Estimates, from a fitted model

For each compound: ML-estimated mean atomic volume [Å³]; ML-estimated bulk modulus [GPa]
MgSr4Si2N6 = 15.31, 100
As4Pb9O15 = 18.04, 33
Sr0.75Ba0.25NiS2 = 20.6, 47
Ba2Sb2Se3O2 = 26.2, 35
NiLa2CaO6 = 12.76, 130
Sn4Zn8Bi16Ba17O57 = 16.77, 76
La1.94Ce0.06IrIn8 = 24.8, 67
TmP2Pt (Immm) = 17.33, 140
V6Co4Mg3O24 = 11.80, 90
As2Pd3S8 = 22.2, 18
NbDy2LiO6 = 12.03, 120
AlBi3Te6 = 32.4, 36
TaH6I5SO2 = 22.2, 11
Pb2Hg3MnO8 = 15.17, 80
SiIn3AgS7 = 22.6, 45
Sc3Sn10P9 = 22.3, 57
C6H12Ru2O7Br2 = 11.84, 12
Ir3Ga = 14.11, 290
ZnCs6Se4 = 40.8, 16
La1.2Y0.8GeS5 (Pnma) = 22.9, 60
TiCuTe2 = 23.0, 45
RhTi2 = 15.39, 170
KDyF4 (P-6) = 14.73, 60
Ta5CN3 = 11.56, 330
Fe2P3H6C2NO11 = 10.63, 45
Be4Ge2O9H2 = 9.44, 78
BNClF5 = 15.36, 7.9
Au4Tl8Ca3 = 24.6, 51
Ba2CaCu2Bi2O8 = 15.36, 65
In3ZnH10SeCl2O2 = 14.84, 18
GdNiB0.24Al3.76 = 16.88, 100
ZnGd2SrO5 = 13.67, 130